Estimated by a model fitted to DFT

compound & symmetry & system & method & remark & result \\
\hline
diamond cubic Si & Fd-3m & Bi on Si's site next to interstitial Fe & ML-estimated HSE06 & shallow levels aren't counted & (+1/+2) charge transition level above the VBM 0.33 eV \\
beta-Ga2O3 & C2/m & Cd on Ga's site next to Ti on Ga's site & ML-estimated HSE06 & shallow levels aren't counted & (+1/+2) charge transition level above the VBM 0.23 eV \\
beta-Si3N4 & P63/m & In on Si's site next to a vacancy of Si & estimated HSE06 & shallow levels aren't counted & (0/+1) charge transition level above the VBM 0.5 eV \\
cubic yttrium sesquioxide & Ia-3 & substitutional Ta on the Y site adjacent to substitutional Zr on the Y site & ML-HSE06 & shallow levels aren't counted & (0/+1) charge transition level above the VBM 4.95 eV \\
monoclinic hafnium(IV) oxide & - & H in an interstitial position adjacent to Mn in an interstitial position & ML-estimated HSE06 & shallow levels aren't counted & (0/+1) charge transition level above the VBM 3.64 eV \\
4H-carborundum & - & substitutional La on the C site adjacent to Cr in an interstitial position & ML-estimated HSE06 & shallow levels aren't counted & (-1/0) charge transition level above the VBM 2.94 eV \\
bixbyite diindium trioxide & - & substitutional Mo on the In site adjacent to Be in an interstitial position & estimated HSE06 & shallow levels aren't counted & (+4/+5) charge transition level above the VBM 1.07 eV \\
θ-Al2O3 & C2/m & Ba on Al's site next to interstitial Fe & ML-predicted HSE06 & shallow levels aren't counted & (-1/0) charge transition level above the VBM 4.94 eV \\